BeGa2CuHSe4 in #20; ML-r²SCAN+rVV10; estimated VBM–CBM gap: 1.5 eV
Rb2Re3Ge2S10 in C2/c; ML-DFT (r2SCAN); estimated VBM–CBM gap: 1.7 eV
LiNiVO4 (lithium nickel vanadate) in #62; ML-r²SCAN+rVV10; estimated VBM–CBM gap: 2.3 eV
Tl4MgI6 in #229; ML-r²SCAN+rVV10; estimated VBM–CBM gap: 2.5 eV